Machine-learning estimates, not calculations

- P21/c BaO2H2(001) on R-3m RbDyS2(0001): ML-predicted r²SCAN+rVV10 interface separation energy 0.63 J m-2
- Fd-3m Ca2Ta2O7(110) on Pm-3m Sr3BiN(110): ML-predicted r²SCAN+rVV10 interface separation energy 0.98 J m-2
- Cmcm BaPd(010)/Pnma FeB(001) interface: ML-predicted r²SCAN+rVV10 interface separation energy 1.31 J m-2
- Bi(0001) on top of SrMoO4(112) (scheelite structure): ML-predicted r²SCAN+rVV10 (remark: this method failed a lab check: a work of adhesion's change between two substrates) work of interfacial separation per unit area 0.34 J m-2
- P-6m2 WC(10-10)/I41/amd WB(001) interface: ML-predicted r²SCAN+rVV10 interface separation energy 4.58 J m-2
- P-6m2 MoP(10-10)/Pm-3m HoRh(110) interface: ML-predicted r²SCAN+rVV10 interface separation energy 3.39 J m-2
- Rh(111) on Zr-ended SrZrO3(010) (orthorhombic perovskite structure): ML-predicted r²SCAN+rVV10 (remark: this method failed a lab check: a work of adhesion's change between two substrates) work of interfacial separation per unit area 1.64 J m-2
- P63/mmc Re(10-10)/P4132 Ta3Al2C(110) interface: ML-predicted r²SCAN+rVV10 interface separation energy 4.79 J m-2
- P6/mmm LaZn5(0001)/Pm-3m NbIr3(110) interface: ML-predicted r²SCAN+rVV10 interface separation energy 4.24 J m-2
- Ca(111) on top of TaC(001) (rock salt structure): ML-predicted r²SCAN+rVV10 (remark: this method has passed no lab check, and failed one on pairs that react) work of interfacial separation per unit area 1.88 J m-2
- Pm-3m TbHg(110)/R-3 Mo3Te4(10-11) interface: ML-predicted r²SCAN+rVV10 interface separation energy 1.71 J m-2
- P42/mnm RuO2(100)/Pm-3m Cu3Au(100) interface: ML-predicted r²SCAN+rVV10 interface separation energy 2.16 J m-2
- P4/mmm TiAl(001) on Fm-3m DyH2(110): ML-predicted r²SCAN+rVV10 interface separation energy 2.13 J m-2
- Ru(0001) on PtSi(011) (MnP structure): ML-predicted r²SCAN+rVV10 (remark: this method has passed no lab check, and failed one on pairs that react) work of interfacial separation per unit area 3.82 J m-2
- P63/mmc Tc(10-11)/R-3c Ni3C(01-12) interface: ML-predicted r²SCAN+rVV10 interface separation energy 4.72 J m-2
- I4/mmm In(101) on Fm-3m K2SiF6(111): ML-predicted r²SCAN+rVV10 (remark: this method failed a lab check: work of separation) interface separation energy 0.19 J m-2
- Fm-3m Rh(111)/C2/c NdNbO4(010) interface: ML-predicted r²SCAN+rVV10 (remark: this method failed a lab check: work of separation) interface separation energy 1.24 J m-2
- Fm-3m Co2FeAl(110)/Pm-3m BaSnO3(100) interface: ML-predicted r²SCAN+rVV10 (remark: this method failed a lab check: work of separation) interface separation energy 2.05 J m-2
- P-3m1 ZrTe2(0001)/C2/m HgCdO2(100) interface: ML-predicted r²SCAN+rVV10 (remark: this method failed a lab check: work of separation) interface separation energy 0.44 J m-2
- Pm-3m SmRh(110)/Pnma SrHfO3(010) interface: ML-predicted r²SCAN+rVV10 (remark: this method failed a lab check: work of separation) interface separation energy 2.09 J m-2
- Im-3m Ta(111) on Im-3m Li(110): ML-predicted r²SCAN+rVV10 interface separation energy 2.22 J m-2
- F-43m BP(110)/F-43m CdSe(110) interface: ML-predicted r²SCAN+rVV10 interface separation energy 0.7 J m-2
- P-3m1 Ta2C(0001)/R-3m PdCoO2(01-12) interface: ML-predicted r²SCAN+rVV10 interface separation energy 4.19 J m-2
- Fm-3m ErSb(100)/R-3m Ti5Al2C3(0001) interface: ML-predicted r²SCAN+rVV10 interface separation energy 2.5 J m-2
- P42/mnm TaO2(100) on P63/m Nb3Se4(10-10): ML-predicted r²SCAN+rVV10 interface separation energy 1.04 J m-2
- R-3m HgIn(11-20)/P63/mmc Mg(0001) interface: ML-predicted r²SCAN+rVV10 interface separation energy 1.25 J m-2
- P63/mmc Ho(0001) on P42/nmc HfO2(001): ML-predicted r²SCAN+rVV10 (remark: this method failed a lab check: work of separation) interface separation energy 2.19 J m-2
- P63/mcm Mn5Ge3(10-10) on Fd-3m Bi2Ir2O7(100): ML-predicted r²SCAN+rVV10 interface separation energy 2.15 J m-2
- P2/c Lu2WO6(001)/P-4m2 CdZnTe2(112) [zincblende (110)] interface: ML-predicted r²SCAN+rVV10 interface separation energy 0.54 J m-2
- Pb(111) on Ti-ended Ti3AlC2(0001) (312 MAX structure): ML-predicted r²SCAN+rVV10 (remark: this method has passed no lab check, and failed one on pairs that react) work of interfacial separation per unit area 2.69 J m-2
- Pm-3n V3Si(110)/P6/mmm SrPd5(0001) interface: ML-predicted r²SCAN+rVV10 interface separation energy 4.76 J m-2
- I-4 ZnIn2Se4(100)/Pm-3m ScF3(100) interface: ML-predicted r²SCAN+rVV10 interface separation energy 0.78 J m-2